crystal  symmetry  system  functional  remark  result
P63/mmc PtSb(10-11) on P4/nmm PrOBr(001)  -  -  ML-r²SCAN+rVV10 with HSE06 band edges  this method failed a lab check; 4f levels left out  Schottky barrier Φn 2.2 eV
Lu3YO6  R-3  (11-20) surface  ML-DFT-PBEsol  -  surface energy σ 1.5 J m⁻²
AlN (000-1) contacted by WP2  -  -  ML-DFT-r2SCAN  -  areal energy density of the interface 2.4 J m⁻²
MnSb2Se4  R-3m, No. 166  (11-20) facet  ML-r²SCAN+rVV10  -  ionization energy 4.9 eV
Td-WTe2–1L-GaS interface  -  -  ML-r²SCAN+rVV10 with HSE06 band edges  this method failed a lab check  Schottky barrier Φn 1.1 eV
Hf2PdSi5  P4/mmm  -  ML-DFT-r2SCAN  -  heat of formation -0.5 eV per atom
La7Sn6N3F5  R3, No. 146  -  ML-DFT-r2SCAN  -  predicted energy band gap 0.0 eV
Zr2Ge  I4/mcm  -  ML-PBEsol + SOC  -  intrinsic resistivity at 300 K 25 μΩ-cm
ZnGa2SiAs4  I-42m  -  ML-DFT-r2SCAN  -  effective mass of holes 0.4 m0
Y4HfTe3 (yttrium hafnium telluride)  I4/mmm, No. 139  -  ML-r²SCAN+rVV10  -  shear modulus G 35 GPa
Al0.5In0.5As/In0.5Al0.5As0.25P0.75 on InAs(001)  -  -  ML-HSE06 + SOC  this method failed a lab check  VBO (In0.5Al0.5As relative to In0.5Al0.5As0.25P0.75) 0.1 eV
Sc8Al2Ga intermetallic  Immm, No. 71  -  ML-DFT-r2SCAN  -  predicted energy band gap 0.0 eV
AlN (10-10) contacted by YB12  -  -  ML-DFT-r2SCAN  -  areal energy density of the interface 2.6 J m⁻²
Cs4Tl8Ag3I9 (cesium thallium silver iodide)  Ama2, No. 40  -  ML-r²SCAN and r²SCAN+rVV10  -  static dielectric constant 13
ZnTl2S4 (zinc thallium sulfide)  C2/c, No. 15  temperature: 300  ML-DFT-r2SCAN  -  mean κ_lat at 300 K with no phonon–isotope scattering (r2SCAN phonon BTE) 0.9 W/(m K)
ZnGeSb2  I-42d  -  ML-DFT-r2SCAN  -  r2SCAN electronic dielectric constant 18